## SrPt2Se4 in P-1
ML-HSE06 results
estimated band gap: 1.22 eV

## Li6Ge3W4Se6S11 in No. 29
ML-HSE06 results
estimated band gap: 1.90 eV